# ML estimates for known or invented materials (not first-principles results)

We ran ML-r²SCAN on Zr3Co2NiAl3 [P-62m] and found that its Debye temperature is 456 K.
We ran ML-r²SCAN on MgScZn2Si2Pd9 [No. 160] and found that its Debye temperature is 304 K.
We ran ML-r²SCAN on SrHgAs [No. 216] and found that its Debye temperature is 163 K.
We ran ML-r²SCAN on Y12Zn4Pd2PtAu2 [No. 166] and found that its Debye temperature is 230 K.
When Ba2IrPdP2 [No. 187] is calculated with ML-r²SCAN, the Debye temperature is 250 K.
We ran ML-r²SCAN on Ca3Si5Ag3Sn3 [R3] and found that its Debye temperature is 266 K.
When C3H6AgFN4 [No. 62] is calculated with ML-r²SCAN+rVV10, the Debye temperature is 289 K.
When Sc8Nb5Al5N12 [P4/mmm] is calculated with ML-r²SCAN, the Debye temperature is 740 K.